Rough figures, taken from calculations and perturbed at random

When N vacancy in wurtzite AlN (P63mc) is calculated with approximate HSE06, the transition level above valence band (+1/0) is 4.51 eV.